Estimated by a model fitted to DFT

Formula; Theory; Remark; Work of separation W_sep [J/m2]
Mo2GaC(0001)/NbRu(111); surrogate r2SCAN+rVV10; -; 5.17
Pm-3m TiTc(110) on I-42d CuAlTe2(110); surrogate r2SCAN+rVV10; this method failed a lab check: work of separation; 2.15
K(111)/V2GaC(0001); surrogate r2SCAN+rVV10; -; 1.1
cubic ZnS(110)/SrTa2O6(100); surrogate r2SCAN+rVV10; -; 0.99
NiSi(001)/Pt(100); surrogate r2SCAN+rVV10; -; 4.86
Ti3Se4(10-10)/ScNiBi(110); surrogate r2SCAN+rVV10; this method failed a lab check: work of separation; 1.2
BiInO3(010)/Bi12GeO20(110); surrogate r2SCAN+rVV10; -; 0.75
CuBSe2(101)/SrTiO3(100); surrogate r2SCAN+rVV10; -; 0.68
hexagonal Co(0001)/Pb(100); surrogate r2SCAN+rVV10; -; 2.08
TaGe2(0001)/GeF2(011); surrogate r2SCAN+rVV10; this method failed a lab check: work of separation; 1.09
Cmc21 BaMgF4(010) on I-42m Cu2CdGeSe4(103); surrogate r2SCAN+rVV10; -; 0.26
Fm-3m Ba2MgWO6(100) on P-3m1 TiS2(0001); surrogate r2SCAN+rVV10; -; 0.6
P63/mmc TiSe(10-10) on P-6m2 NbN(10-11); surrogate r2SCAN+rVV10; -; 2.03
NbP(101)/ZnCl2(110); surrogate r2SCAN+rVV10; this method failed a lab check: work of separation; 1.23
Pt(111)/Nb3Al2C(100); surrogate r2SCAN+rVV10; -; 4.91
WSi2(101)/Cu(100); surrogate r2SCAN+rVV10; -; 3.26
cubic TaN(100)/Zr5Te4(110); surrogate r2SCAN+rVV10; -; 1.34
YbSi2(11-21)/hexagonal MoS2(0001); surrogate r2SCAN+rVV10; this method failed a lab check: work of separation; 0.92
Fm-3m Th(111) on P-3m1 Ta2C(0001); surrogate r2SCAN+rVV10; -; 3.5
SrMg(110)/YFeO3(100); surrogate r2SCAN+rVV10; this method failed a lab check: work of separation; 1.97
Nb2AlC(0001)/SrSe(100); surrogate r2SCAN+rVV10; this method failed a lab check: work of separation; 1.37
Fm-3m Ar(100) on Pnma BaBr2(100); surrogate r2SCAN+rVV10; -; 0.12
Mo3Ga(110)/RuAs2(010); surrogate r2SCAN+rVV10; this method failed a lab check: work of separation; 3.23
FePd(101)/La10Si8O3(10-10); surrogate r2SCAN+rVV10; -; 2.71
Ti2Se(100)/NbP(103); surrogate r2SCAN+rVV10; -; 3.63
CaCd2P2(10-11)/Ag2ZnSiS4(010); surrogate r2SCAN+rVV10; -; 0.61
c-BN(100)/Be2C(111); surrogate r2SCAN+rVV10; -; 3.26
ZrSi(111) with a Fe(110) overlayer; surrogate r2SCAN+rVV10; this method has passed no lab check, and failed one on pairs that react; 3.67
Pnma SrRuO3(100) on Fd-3m NdPt2(110); surrogate r2SCAN+rVV10; -; 3.62
MgTi2O5(110)/YTaO4(001); surrogate r2SCAN+rVV10; -; 1.34
NiSb(10-10)/triclinic HfZrO4(001) [baddeleyite (001)]; surrogate r2SCAN+rVV10; this method failed a lab check: work of separation; 0.48
Pm-3m HfIr3(100) on P42/mnm SnO2(100); surrogate r2SCAN+rVV10; this method failed a lab check: work of separation; 3.24